Machine-learning estimates, not calculations

ML-r2SCAN+rVV10 run on film of ZrSiS(001) [P4/nmm] on Gd2Ti2O7(100) [Fd-3m] (remark: this method failed a lab check: work of separation) finished: work of separation per unit area = 1.12 J/m²
ML-r2SCAN+rVV10 run on film of Ti6O(10-10) [P-31c] on MgWO4(010) [P2/c] (remark: this method failed a lab check: work of separation) finished: work of separation per unit area = 2.5 J/m²
ML-r2SCAN+rVV10 run on Cmce CoGe2(110) on P-31m SrSb2O6(11-20) (remark: this method failed a lab check: work of separation) finished: work of separation per unit area = 1.65 J/m²
ML-r2SCAN+rVV10 run on film of NiSi(001) [Pnma] on Ac(110) [Fm-3m] finished: work of separation per unit area = 2.64 J/m²
ML-r2SCAN+rVV10 run on film of TiAl(110) [P4/mmm] on BaO(100) [Fm-3m] (remark: this method failed a lab check: work of separation) finished: work of separation per unit area = 1.68 J/m²
ML-r2SCAN+rVV10 run on film of V5Si3(101) [I4/mcm] on Na(110) [Im-3m] finished: work of separation per unit area = 1.39 J/m²
ML-r2SCAN+rVV10 run on film of SrCaSi(100) [Pnma] on Al2O3(01-12) [R-3c] finished: work of separation per unit area = 1.12 J/m²
ML-r2SCAN+rVV10 run on film of Ir(110) [Fm-3m] on CuCrO2(1-102) [R-3m] (remark: this method failed a lab check: work of separation) finished: work of separation per unit area = 2.23 J/m²
ML-r2SCAN+rVV10 run on film of Ca2GeO4(100) [Pnma] on AlP(110) [F-43m] finished: work of separation per unit area = 1.48 J/m²
ML-r2SCAN+rVV10 run on C2/m Ni3Sn4(20-1) on Pm-3m TbHg(100) finished: work of separation per unit area = 2.97 J/m²
ML-r2SCAN+rVV10 run on Zr-terminated SrZrO3(101) (orthorhombic perovskite type) covered by Ce(111) (remark: this method failed a lab check: a work of adhesion's change between two substrates) finished: interface separation energy = 1.75 J/m²
ML-r2SCAN+rVV10 run on film of Be(0001) [P6_3/mmc] on PaOBr3(10-1) [C2/m] (remark: this method failed a lab check: work of separation) finished: work of separation per unit area = 0.18 J/m²